Ra2SrO3 (Immm), Ra vacancy, under the most favorable growth conditions for the defect by ML-r²SCAN with HSE06 band edges (remark: further charges may be stable) → formation energy with Fermi level in mid gap 0.1 eV
ZnGeTe8Pd2Pt2 (P4), (001) surface by ML-RPBE → adsorption energy of S by RPBE 0.5 eV
La3CuGeS7 (P63), Ga on Ge's site by ML-r²SCAN with HSE06 band edges (remark: further charges may be stable) → transition level above valence band (0/-1) 0.3 eV
Pb(001)/BAs(110) by ML-r²SCAN+rVV10 with HSE06 band edges → electron barrier 1.5 eV
TlNp2O6 (P-3m1), (0001) surface by ML-r²SCAN+rVV10 → ionization potential 5.5 eV
AgGaS2 (I-42d), Ag vacancy by ML-r²SCAN with HSE06 band edges (remark: further charges may be stable) → transition level above valence band (0/-1) 0.1 eV
La10Se19 (P42/n), Br on the Se site by ML-r²SCAN+rVV10 with HSE06 band edges (remark: further charges may be stable) → transition level above valence band (+1/0) 1.0 eV
Mg21Ta10C30 (P-1) by ML-r2SCAN meta-GGA → shear modulus 87 GPa